Estimates, from a fitted model

# ML-estimated volume per atom [Å³ per atom]; ML-estimated Debye θ [kelvins]; ML-estimated formation enthalpy [eV/atom]; ML-estimated thermal conductivity [W/(m K)]
Ge3As0.68Bi2.32O10.5 14.4 320 -1.64 1.3
ZrCSNCl 21 220 -1.04 3.2
Fe7H3SClF2 11.7 330 -0.71 2.5
Ni2AlIn 13.6 340 -0.43 67
Cmce Ca0.35Tb1.65CuO4 12.2 420 -2.90 2.4
SnH3Cl 18.1 150 -0.21 1.9
Rb3InP2 35 170 -0.50 1.1
KNa(NH2)2 12.4 350 -0.33 2.3
Er2Zn2GeO7 12.2 430 -2.78 3.1
Se4IN4Cl2 24 150 0.27 1.3
ZrTe2F12 15.4 220 -2.70 0.9
Co2O3 9.0 620 -1.27 17
Pd3B2 11.4 310 -0.27 27
La3BaSb5 33 210 -1.20 2.7
BaIn4Co 25 210 -0.30 15
Dy3Sn4S4 24 230 -1.41 15
Pnma BF4C6N2Cl2 14.7 200 -0.56 2.1
Ag2H6Mn4S2O7F6 11.7 300 -1.61 1.1
SrGa3Br11 33 130 -1.34 0.56
Cd2FeClO4 14.8 290 -1.34 3.2
TaAuS2 18.2 210 -0.88 11
Ni7Ru 11.3 450 0.02 62
C2RuF5 14.6 200 -1.43 2.4
KNdAgS3 25 240 -1.49 1.0